Estimates from a network trained on simulations for materials that may not exist (not simulated directly).

We ran ML-DFT (r2SCAN) on a dilute Al dopant in Ru (space group P6$_{3}$/mmc, No. 194) and found that its heat of solution from its element is -0.64 eV.